Within ML-r2SCAN and r2SCAN+rVV10, InSe2 (space group P2_1/c) is found to have a static relative permittivity of 15.

Within ML-r2SCAN+U and HSE06, Sr2TlHfF6 (space group R-3m) is found to have a static relative permittivity of 12.

GaF4 (space group P4_2/mnm) was studied in ML-r2SCAN+U+rVV10 and HSE06, where its static relative permittivity equals 5.9.

MgBeHfO4 (space group Cmcm) was studied in ML-r2SCAN, where its static relative permittivity equals 18.